At the ML-r2SCAN and HSE06 level, MnTl4SnF12 (Pna21) shows a static dielectric constant of 14.5. At the ML-r2SCAN+U and HSE06 level, Mg2Nb3O8 (P-6m2) shows a static dielectric constant of 19.9. At the ML-r²SCAN level, Zn7IrO4(O2)6 (R3c) shows a static dielectric constant of 17.6. According to ML-r2SCAN+rVV10 and HSE06, GaFe3Te6Se2O20 (P2/c) has a static dielectric constant of 13.8.